ML estimates (not first-principles results):

ML-r²SCAN+U predicts that a SnB2O4(010) slab [P-1, triclinic] (from the bulk band edges) has an ionization potential of 5.62 eV. ML-HSE06 gives a MnSi3P5(01-1) slab [P1, triclinic] (from the bulk band edges) an ionization potential of 5.75 eV.